At the ML-r2SCAN and r2SCAN+rVV10 level, cubic PbCsBSe3 in No. 198 shows a static εr of 11.6.